| compound | symmetry | case | theory | remark | result |
|---|---|---|---|---|---|
| Ca4NiGa | C2/c | - | ML-r²SCAN | - | formation energy -0.2 eV/atom |
| Cs4GeSe4 | P-43n | (100) slab | ML-r²SCAN+rVV10 | - | surface energy 0.3 J/m2 |
| (Nd,Gd)Ox-inserted amorphous SiO2/HfO2 at a cation dose of 10.9×10¹⁴ cm⁻² (50% Nd, 50% Gd) | - | - | ML-r²SCAN | a learned potential made the glass; this method failed a lab check; the HfO2 is largely crystalline | threshold shift -0.52 V |
| BaTbMn2O6 | P2_1/c | - | ML-r²SCAN+U | 4f levels left out | estimated band gap 0.0 eV |
| monolayer Bi2Se3 supported on Tl(0001) | - | - | ML-r²SCAN+rVV10 | - | unrelaxed work of separation 0.5 J/m² |
| Ca6Sr2Rh | P-6m2 | - | ML-r²SCAN | - | estimated band gap 0.0 eV |
| amorphous Zr51Sc39Sr10 oxide | - | - | ML-r²SCAN | a learned potential made the glass | static dielectric constant 21 |
| TaVO4 | P2_1/c | calculated at 300 K | ML-r²SCAN+U | - | isotopically pure lattice thermal conductivity 11 W/(m K) |
| NaTiGe3MoO8 | P21 | - | ML-r²SCAN+U and HSE06 | - | static dielectric constant 13 |
| interface of Al0.5625Ga0.4375As0.4375Sb0.5625 with SiGe (Ge content 21.875%), pseudomorphic on Ge(001) | - | - | ML-HSE06 + spin-orbit coupling | this method failed a lab check | hole barrier from the first layer into the second 0.4 eV |
| YCu5/diamond(110) | - | - | ML-r²SCAN with HSE06 band edges | this method failed a lab check | electron barrier 4.2 eV |
| MgSb2Te2S2 | C2/m | - | ML-r²SCAN | - | formation energy -0.5 eV/atom |
| Dy2RuH6 | Fm-3m | - | ML-r²SCAN | - | shear modulus 51 GPa |
| CrTaO4 | P-31m | (0001) slab | ML-r²SCAN+U | - | surface energy 1.3 J/m2 |
| amorphous S35Mg32As22Se11 | - | - | ML-r²SCAN+rVV10 | a learned potential made the glass | Young's modulus 40 GPa |
| Ti2Rh2GaSb | I-42d | calculated at 300 K | ML-r²SCAN | - | isotopically pure lattice thermal conductivity 13 W/(m K) |